Output of a DFT surrogate (not calculations):

Ti5Te4 on cadmium sulfide (10-10) / ML-r2SCAN / energy per unit interface area: -0.45 J/m²